Predictions of a model fitted to DFT for real and hypothetical materials (not first-principles results):

[ML-r2SCAN+rVV10] glassy lanthanum hafnium magnesium oxide (Hf/(La+Hf+Mg) = 0.32, Mg/(La+Hf+Mg) = 0.2) (remark: a learned potential made the glass): formation energy = -3.6 eV/atom
[ML-r2SCAN+rVV10 with HSE06 band edges] V(110) on HfSiO4(100) (zircon structure): n-type Schottky barrier = 2.4 eV
[ML-r2SCAN+rVV10 with HSE06 band edges] Pd3Sn(111)/lanthanum oxyorthosilicate (010) interface (remark: this method failed a lab check): n-type Schottky barrier = 3.2 eV
[ML-DFT-r2SCAN] K3O3N (P-1), at T = 300 K: lattice thermal conductivity without isotope scattering = 0.9 W/(m·K)
[ML-r2SCAN+rVV10] C2H5KN3O4PSe (P-1): bulk modulus K = 20 GPa
[ML-r2SCAN, quasi-harmonic to first order] Be2AsIrRh8 (P3): α_V/3 at 300 K (r2SCAN) = 8 ppm/K
[ML-r2SCAN+rVV10] Fm-3m ScAs(100) on F-43m AlAs(110) (remark: this method failed a lab check): ideal work of separation = 0.7 J/m²
[ML-DFT-r2SCAN] Ga3Hf2Sc (Amm2), (001) surface: E_vac − E_F = 3.3 eV
[ML-DFT-r2SCAN] Au4LaCa3 (Im-3m): bulk modulus K = 61 GPa
[ML-DFT-r2SCAN] BeLiCsTe2 (P1): r2SCAN electronic dielectric constant = 4.7
[ML-DFT-r2SCAN] film of Cu3Co on zirconia (remark: a learned potential made the glass): W_sep (unrelaxed) = 1.3 J/m²
[ML-r2SCAN+U] RuAl3ZrNa3O10 (P-1), (111) surface: valence band maximum below the vacuum level = 3.9 eV
[ML-DFT-r2SCAN] glassy SrSiYON (17.6 at.% Sr, 15.4 at.% Si, 11 at.% Y, 38.1 at.% O and 17.9 at.% N) (remark: a learned potential made the glass): formation energy = -2.6 eV/atom
[ML-DFT-HSE06] Cu16B15PS32 (P4_2/m): estimated band gap E_g = 2.3 eV
[ML-DFT-r2SCAN] ErPSe4 (I41/acd), (110) surface, from the bulk band edges (remark: 4f levels left out): valence band maximum below the vacuum level = 6.2 eV
[ML-DFT-r2SCAN] Ni2Cu3Fe4Hf3 (P4/mmm): bulk modulus K = 156 GPa
[ML-r2SCAN+rVV10] In2CdSc (P4/mmm), (001) surface: surface formation energy = 1.2 J/m²
[ML-RPBE] Sn4Nb4Hf2As (P-3m1), (10-11) surface: E_ad of O using RPBE = -1.8 eV
[ML-rev-vdW-DF2] Ta2SrN4 (R-3m): E_form = -1.1 eV/atom
[ML-r2SCAN+rVV10] K2Si2O5 (C2/c), (100) surface: valence band maximum below the vacuum level = 4.8 eV
[ML-DFT-r2SCAN] Au2Pd2Ca (P-31m): estimated band gap E_g = 0.0 eV
[ML-DFT-HSE06] K4(Se2)(SeH)2 (C2/m): estimated band gap E_g = 2.3 eV
[ML-DFT-r2SCAN] Mg5TeSe3S (R3): bulk modulus K = 49 GPa
[ML-DFT-r2SCAN] glassy SiYLaON (19.4 at.% Si, 12.5 at.% Y, 8.5 at.% La, 38.1 at.% O and 21.5 at.% N) (remark: a learned potential made the glass): formation energy = -2.7 eV/atom